Estimates for ideal, clean interfaces

We ran estimated r²SCAN+rVV10 on Fm-3m K2Te(111) on Pnna SnWO4(010) and found that its work of separation is 0.69 J/m².
When Cmcm YGe3(010) on P4/mmm TiAl(001) is calculated with estimated r²SCAN+rVV10, the work of separation is 5.34 J/m².
We ran estimated r²SCAN+rVV10 on a film of BiGaO3(001) on orthorhombic BiVO4(010) and found that its work of separation is 1.06 J/m².
When a film of IrO2(100) on YSe(100) is calculated with estimated r²SCAN+rVV10, the work of separation is 3.55 J/m².
When a film of HfRu(110) on Co2FeAl(110) is calculated with estimated r²SCAN+rVV10, the work of separation is 4.5 J/m².
We ran estimated r²SCAN+rVV10 on R-3m RbNdS2(0001) on P42/nmc HfO2(101) and found that its work of separation is 0.26 J/m².
When a film of CoPt(100) on SrZnO2(001) is calculated with estimated r²SCAN+rVV10 (remark: this method failed a lab check: work of separation), the work of separation is 1.64 J/m².
When a film of Li2CeP2(0001) on BaMg2Sb2(0001) is calculated with estimated r²SCAN+rVV10, the work of separation is 0.65 J/m².
We ran estimated r²SCAN+rVV10 on a film of TiW(100) [bcc (100)] on CuAu(101) and found that its work of separation is 3.46 J/m².
We ran estimated r²SCAN+rVV10 on a film of AuSn(0001) on YB2(10-10) and found that its work of separation is 2.98 J/m².
We ran estimated r²SCAN+rVV10 on I41/amd Mo2N(101) on Pnma TiB(210) and found that its work of separation is 4.55 J/m².
We ran estimated r²SCAN+rVV10 on Fm-3m K2O(110) on Pnnm OsSb2(110) and found that its work of separation is 1.17 J/m².
We ran estimated r²SCAN+rVV10 on I-42d CuInS2(110) on Pm-3m LaAlO3(110) and found that its work of separation is 1.3 J/m².
When a film of Nd2O2S(0001) on Rb2PtCl6(111) is calculated with estimated r²SCAN+rVV10, the work of separation is 0.64 J/m².
We ran estimated r²SCAN+rVV10 on a film of Ti5Si4(100) on NbP(101) and found that its work of separation is 3.9 J/m².
We ran estimated r²SCAN+rVV10 on a film of YGa2(11-20) on Ba2ZnSb2(010) (remark: this method failed a lab check: work of separation) and found that its work of separation is 0.97 J/m².